Rough figures, taken from calculations and perturbed at random.

Method: approximate HSE06 with spin–orbit coupling; property: segregation energy from the bulk; structure: the Si0.5Ge0.5/amorphous Ti0.50(Si,Ge)0.50 interface (sample 13) with Se in place of Si at site 2 of layer 3 (neighboring atoms: 1 Ge and 3 Si); value: -1.96 eV.
Entry for substitutional As on Ge site 1 of plane 3, with 4 Ge nearest neighbors, in sample 2 of an amorphous Ti0.50Ge0.50 contact to Ge: approximate HSE06 (VASP, unrelaxed, k points: 4) segregation energy from the bulk = about -0.9 eV.
If approximate r2SCAN (Ansatz, unrelaxed, cells: 4, k points: 2) is used for Al substituting for Ge in plane 1 at the interface of amorphous Ti0.50(Si,Ge)0.50 on Si0.5Ge0.5 (site 2, with 3 Ti, 2 Ge and 1 Si neighbors, sample 10), the resulting segregation energy from the bulk is about -0.11 eV.
Evaluating the segregation energy from the bulk for wide sample 3 of the contact of amorphous Ti0.50Si0.50 on silicon with Si replaced by Al at plane 4, site 3 (4 Si neighbours) with approximate HSE06 with spin–orbit coupling gives -1.09 eV.
In approximate r2SCAN (Ansatz, on VASP's structure), the segregation energy from the bulk associated with substitutional P on Si site 4 of plane 5, with 4 Si nearest neighbors, in sample 14 of an amorphous Ti0.50Si0.50 contact to Si is 0.05 eV.
Applied to the B dopant occupying Si site 4 in the film of an a-Ti0.50(Si,Ge)0.50-on-Si0.5Ge0.5 contact (coordination 3 Ti + 2 Ge + 2 Si, sample 4), approximate r2SCAN (VASP, relaxed) gives the segregation energy from the bulk as about -0.27 eV.
The approximate HSE06 with spin–orbit coupling data give the segregation energy from the bulk for substitutional Al on Si site 4 of plane 4, with 4 Si nearest neighbors, in sample 9 of an amorphous Ti0.50Si0.50 contact to Si as about -1.3 eV.
The approximate r2SCAN (VASP, relaxed) number for the segregation energy from the bulk of As for Si in plane 2 (site 3, with 4 Si as neighbours) at a contact of amorphous Ti0.33Si0.67 on Si, sample 1 is about -0.7 eV.
When B substituting for Ge in plane 1 at the interface of amorphous Ti0.50(Si,Ge)0.50 on Si0.5Ge0.5 (site 3, with 4 Ti, 2 Ge and 1 Si neighbors, sample 4) is treated with approximate HSE06 with spin–orbit coupling, the segregation energy from the bulk is -1.0 eV.
For substitutional In on Si site 1 of plane 3, with 4 Si nearest neighbors, in sample 11 of an amorphous Ti0.50Si0.50 contact to Si, the segregation energy from the bulk expected from approximate HSE06 (VASP, unrelaxed, k points: 2, spin orbit: False) is -0.8 eV.
The approximate HSE06 with spin–orbit coupling functional places the segregation energy from the bulk for Al for Ge in plane 3 (site 3, with 3 Ge and 1 Si as neighbours) at a contact of amorphous Ti0.33(Si,Ge)0.67 on Si0.5Ge0.5, sample 4 at about -0.99 eV.
Modelling substitutional Ga on Si site 1 of plane 5, with 4 Si nearest neighbors, in sample 3 of an amorphous Ti0.50Si0.50 contact to Si with approximate r2SCAN (VASP, relaxed), one finds that the segregation energy from the bulk is about -0.81 eV.
With exchange and correlation described by approximate r2SCAN (VASP, relaxed, k points: 4), the segregation energy from the bulk for B for Si in plane 3 (site 1, with 2 Ge and 2 Si as neighbours) at a contact of amorphous Ti0.50(Si,Ge)0.50 on Si0.5Ge0.5, sample 6 is -0.47 eV.
For reference, the approximate r2SCAN (Ansatz, unrelaxed, k points: 4) segregation energy from the bulk for As for Si in plane 4 (site 4, with 4 Si as neighbours) at a contact of amorphous Ti0.50Si0.50 on Si, sample 26 is about -0.2 eV.
Property: segregation energy from the bulk; system: Sb for Si in plane 4 (site 6, with 4 Si as neighbours) at a contact of amorphous Ti0.50Si0.50 on Si, wide sample 6; approximate HSE06 with spin–orbit coupling value: -0.76 eV.
